Machine-learning estimates, not calculations

surrogate HSE run on wurtzite GaN (space group P63mc), Mn on Ga's site next to Sb on Ga's site finished: binding energy (positive if bound) for EF at the CBM = 0.96 eV
ML-HSE run on diamond cubic Si (space group Fd-3m), N on Si's site next to interstitial Mn finished: binding energy (positive if bound) for neutral defects = 2.29 eV
ML-HSE run on alpha-aluminum(III) oxide, C(i)–Ti(Al) pair finished: binding energy (positive if bound) for neutral defects = 1.19 eV
ML-predicted HSE run on ZnTe (space group F-43m), Li on Zn's site next to interstitial Cr (remark: shallow levels aren't counted) finished: charge-state transition level (+1/0) referenced to the VBM = 0.58 eV
ML-estimated HSE run on monoclinic ZrO2 (space group P21/c), Ca on Zr's site next to W on Zr's site (remark: shallow levels aren't counted) finished: charge-state transition level (+3/+2) referenced to the VBM = 0.21 eV
ML-HSE run on 2H-tungsten(IV) selenide (space group P6_3/mmc), Fe(i)–Sr(W) pair finished: binding energy (positive if bound) for (Sr(W)-Fe(i))^{•} formed from Sr(W)^{×} + Fe(i)^{•} = 1.21 eV
surrogate HSE run on wurtzite aluminium nitride (space group P6_3mc), Be(i)–Ge(Al) pair finished: binding energy (positive if bound) for (Ge(Al)-Be(i))^{•••} formed from Ge(Al)^{•} + Be(i)^{••} = -1.24 eV
surrogate HSE run on 4H-carborundum, In(C)–Cl(C) pair finished: binding energy (positive if bound) for neutral defects = 1.86 eV
ML-estimated HSE run on monoclinic HfO2 (space group P21/c), As on O's site next to Be on Hf's site (remark: shallow levels aren't counted) finished: charge-state transition level (+3/+1) referenced to the VBM = 2.35 eV
estimated HSE run on sinoite (disilicon dinitride oxide), Be(i)–B(Si) pair finished: binding energy (positive if bound) for (B(Si)-Be(i))^{•} formed from B(Si)′ + Be(i)^{••} = 2.77 eV
ML-estimated HSE run on h-boron nitride, Mg(B)–Ga(N) pair finished: binding energy (positive if bound) for (Ga(N)-Mg(B))^{••} formed from Ga(N)^{•} + Mg(B)^{•} = 4.7 eV
estimated r²SCAN run on fcc metallic silver, diffusion of interstitial He finished: migration barrier = 0.11 eV
estimated r²SCAN run on α-quartz silicon(IV) oxide, diffusion of interstitial B, +1 charge state finished: migration barrier = 1.67 eV
surrogate HSE run on zinc blende Si0.5Ge0.5, F(i)–Be(i) pair, ordered alloy phase finished: binding energy (positive if bound) for EF at the CBM = 0.41 eV
ML-HSE run on rutile titanium(IV) oxide (space group P4_2/mnm), Sc(Ti)–Re(Ti) pair finished: binding energy (positive if bound) for neutral defects = 2.76 eV
estimated HSE run on ordered Hf0.5Zr0.5O2 (space group Pc), F(i)–Br(O) pair, ordered alloy phase finished: binding energy (positive if bound) for neutral defects = 4.54 eV